| Formula | Space group | Theory | DOS at E$_{F}$ [per eV per atom] |
|---|---|---|---|
| rhombohedral gallium hafnium selenide (GaHf$_{4}$Se$_{8}$) | R$\bar{3}$m | ML-r2SCAN+rVV10 | 0.28 |
| Co2As | P63/mmc | ML-r²SCAN | 0.46 |
| Ta7W2C6Au2 | C2/m | ML-GGA-PBEsol | 0.34 |
| Ba2Ra4Bi3O2 | I4/mmm | ML-r2SCAN+rVV10 | 0.50 |